Machine-learning estimates, not calculations

Task: estimate the ML-predicted r2SCAN+rVV10 result for titanium digermanide (010) (Fddd)/arsenic triselenide (010) (P21/c) (remark: this method failed a lab check: work of separation).
Answer: ideal work of separation 0.53 J m⁻²

Q: What does ML-predicted r2SCAN+rVV10 give for strontium pyroborate (101) (P21/c)/disilicon dinitride oxide (110) (Cmc21)?
A: The ideal work of separation is 1.73 J m⁻².

Task: estimate the ML-predicted r2SCAN+rVV10 result for yttrium borate (100) (Cmcm)/SrAu2O4(112) (I41/a).
Answer: ideal work of separation 1.69 J m⁻²

Task: estimate the ML-predicted r2SCAN+rVV10 result for Fm-3m MgO(100) on Cmce P(010).
Answer: ideal work of separation 0.4 J m⁻²

Task: estimate the ML-predicted r2SCAN+rVV10 result for strontium metavanadate (001) (Pnma)/cadmium fluoride (111) (Fm-3m).
Answer: ideal work of separation 0.81 J m⁻²

Q: What does ML-predicted r2SCAN+rVV10 give for platinum digermanide (110) (Pnnm)/SrHg(100) (Pm-3m)?
A: The ideal work of separation is 2.13 J m⁻².

Task: estimate the ML-predicted r2SCAN+rVV10 result for I4/mmm WSi2(110) on Im-3m K(100).
Answer: ideal work of separation 1.2 J m⁻²

Task: estimate the ML-predicted r2SCAN+rVV10 result for nickel diantimonide (010) (Pnnm)/SrPd2(100) (Fd-3m).
Answer: ideal work of separation 1.97 J m⁻²